Estimates for ideal, clean interfaces

ML-predicted r²SCAN+rVV10 gives cubic NiMnSb(111) grown on orthorhombic Mg2SiO4(100) (remark: this method failed a lab check: work of separation) a W_sep of 1.26 J/m².
ML-predicted r²SCAN+rVV10 gives cubic Ir(100) grown on tetragonal AgIn5Se8(001) (remark: this method failed a lab check: work of separation) a W_sep of 1.84 J/m².